ML-HSE06 on a learned potential's paths predicts that V_O migration in orthorhombic NdGaO3 (ion charge: -2, path: the easiest) has a diffusion barrier of 0.46 eV.

ML-HSE06 + SOC gives an In0.1875Al0.375Ga0.4375As/AlSb heterostructure, coherently strained to (001)-oriented AlP (remark: this method failed a lab check) a valence band offset Ev(In0.1875Al0.375Ga0.4375As) − Ev(AlSb) of -0.84 eV.

ML-r²SCAN with hybrid band edges predicts that amorphous Sn0.9Sc0.1O1.95/1L WSe2 (remark: a learned potential made the glass; this method failed a lab check) has a conduction band offset (Sn0.9Sc0.1O1.95 relative to WSe2) of -1.79 eV.

ML-HSE06 hybrid DFT predicts that Ga4NiPdI16 (P63, hexagonal) has a predicted VBM–CBM gap of 1.99 eV.

ML-r2SCAN meta-GGA predicts that the (001) facet of orthorhombic perovskite HoGaO3 (from the bulk band edges) (remark: 4f levels left out) has an E_vac − E_VBM of 6.37 eV.

ML-r2SCAN meta-GGA gives a neutral selenium vacancy (Vac_Se) in V9P4Se8 (R3m, rhombohedral) (Se-rich) a defect formation energy of 2.75 eV.

ML-r2SCAN meta-GGA gives SrGd2O4 (Fd-3m, cubic) (at 300 K) a monoisotopic lattice thermal conductivity of 11.4 W/(m K).

ML-r²SCAN+rVV10 predicts that the (10-14) facet of NaIn5Te6 (R3m, rhombohedral) has an electron work function of 4.57 eV.

ML-HSE06 hybrid DFT predicts that KRbBa2Ca3Sb4 (C2, monoclinic) has an electronic part of the relative permittivity (εel) of 6.85.

ML-r²SCAN+U+rVV10 gives SrMgVF6 (Cccm, orthorhombic) a formation enthalpy of -3.68 eV atom⁻¹.

ML-r²SCAN+U predicts that Zn3Mo4W2S5O10 (P3m1, trigonal) has a predicted VBM–CBM gap of 1.22 eV.

ML-r²SCAN+rVV10 gives NpH2Br (R-3m, rhombohedral) an effective mass of electrons of 9.1 m_e.

ML-r2SCAN meta-GGA gives SrBe2N2 (Pnma) (at 300 K) a monoisotopic lattice thermal conductivity of 11.3 W/(m K).

ML-r2SCAN meta-GGA gives an Ag3Zn/amorphous ZrO2 stack, interfacial oxygen 7 nm⁻² (remark: a learned potential made the glass) a work per unit area to separate the interface without relaxation of 3.51 J m-2.

ML-r²SCAN+rVV10 predicts that Zr3AlN (001) with a RuAl (100) overlayer (remark: this method failed a lab check) has a W_sep of 5.63 J m-2.

ML-r²SCAN+rVV10 with HSE06 band edges gives the Al (001)/SnO (001) interface an n-SBH of -0.22 eV.